# Surrogate-model predictions for known or invented materials (not simulated directly)

With ML-HSE06 hybrid DFT, we obtain for HfVSe5 [Cmcm] an estimated Eg of 0.0 eV.

With ML-r2SCAN meta-GGA, we obtain for Tc-doped W at 800 K a segregation free energy at grain boundaries (ΔF_seg) of -0.6 eV.

Calculations on (SiO2)0.56(TiO2)0.32(ZrO2)0.12 glass with ML-r2SCAN+rVV10 (remark: a learned potential made the glass) yield a Young modulus of 72 GPa.

With ML-r2SCAN+rVV10, we obtain for amorphous Ge34S34Te32 (remark: a learned potential made the glass) a Young modulus of 21 GPa.

With ML-r2SCAN meta-GGA, we obtain for Gd3Fe2Si4 [C2/m] a modulus of rigidity (G) of 63 GPa.

With ML-r2SCAN+rVV10 with HSE06 band edges, we obtain for Fm-3m Tl2PtCl6(100) on P212121 ZnO2H2(001) a valence band offset of the film with respect to the substrate of 0.5 eV.

Calculations on GaAs(001) covered by Ti3Pt with ML-r2SCAN with HSE06 band edges (remark: this method failed a lab check) yield an n-SBH of 0.6 eV.

Calculations on Sr4Li3Cu3Ni2Ag [R3] with ML-r2SCAN meta-GGA yield a bulk modulus B of 36 GPa.

With ML-r2SCAN+U and HSE06, we obtain for BaNi3V2O8(OH)2 [R-3m] a static relative permittivity of 10.

Calculations on Ba6Zn3Ga3Pd4 [Amm2] with ML-r2SCAN meta-GGA yield an ωp of 2.4 eV.

Calculations on interstitial H in LiVO(P2O7) [P21/c] with ML-HSE06 hybrid DFT (remark: further charges may be stable) yield a charge-state transition level (1+/0) referenced to the VBM of 1.8 eV.

With ML-r2SCAN with hybrid band edges, we obtain for an a-Al0.6Ga0.4O1.5/SiGe3 gate stack (remark: a learned potential made the glass; this method failed a lab check) a conduction band discontinuity (insulator relative to the semiconductor) of 1.2 eV.

Calculations on monolayer MoSSe (Se side down) supported on Nb2CS2 with ML-r2SCAN+rVV10 yield a work of separation without relaxation of 0.4 J m⁻².

With ML-r2SCAN meta-GGA, we obtain for La3Pt on amorphous SiO2 (remark: a learned potential made the glass; this method failed a lab check) an EWF of 3.1 eV.

With ML-r2SCAN+rVV10, we obtain for Rb6OSe2 [P-3m1] a mh* of 8 m₀.

Calculations on a cadmium vacancy defect (Va(Cd)) in Cd2VO2(AsO4) [P-1] (in the growth that favours it most) with ML-r2SCAN with HSE06 band edges (remark: further charges may be stable) yield a defect formation enthalpy with the Fermi energy at midgap of 1.5 eV.

Calculations on the (010) surface of Cs2NaLiHfS4 [P-1] with ML-r2SCAN meta-GGA yield an E_vac − E_VBM of 4.3 eV.

With ML-r2SCAN+U, we obtain for Sr5MnBi6C2O22 [P-1] a conduction-band effective mass of 0.9 m₀.

With ML-r2SCAN meta-GGA, we obtain for the (100) Ti2V3Si4 surface [P2_1/c] a work function of 4.9 eV.

Calculations on Th5N6H2 [R-3m] with ML-r2SCAN meta-GGA yield a bulk modulus B of 136 GPa.

Calculations on Bi2MgTiO6 [P2_1/c] with ML-PBE0 yield a static relative permittivity of 91.

With ML-r2SCAN meta-GGA, we obtain for Sr2YAsO6 [C2/c] (remark: without LO-TO splitting) an ω_max(Γ) of 774 cm^-1.

With ML-HSE06 hybrid DFT, we obtain for FrMg2Np2Cd6Pd2O18 [P-1] an electronic dielectric constant of 4.6.

With ML-HSE06 hybrid DFT, we obtain for SrYON [P21] an electronic dielectric constant of 4.3.